Machine-learning estimates, not calculations

SiC (#216), Mo interstitial migration, 3C, triply positive | surrogate DFT (r2SCAN) | migration barrier 2.63 eV